Properties predicted by machine learning for possibly hypothetical materials

[ML-r2SCAN meta-GGA] hafnium tantalum carbide (Hf3TaC4) [R-3m, rhombohedral]: imaginary part of the interband dielectric function at 0.5 eV = 23.9
[ML-r2SCAN meta-GGA] Pr3Al3Ga6B6W [Cmmm, orthorhombic]: imaginary part of the interband dielectric function at 0.5 eV = 48
[ML-r2SCAN meta-GGA] Mg-Ga compound Mg3Ga2 [P4_132, cubic]: imaginary part of the interband dielectric function at 0.5 eV = 139
[ML-r2SCAN meta-GGA] Tm6Ni2Sn [P41212]: imaginary part of the interband dielectric function at 0.5 eV = 69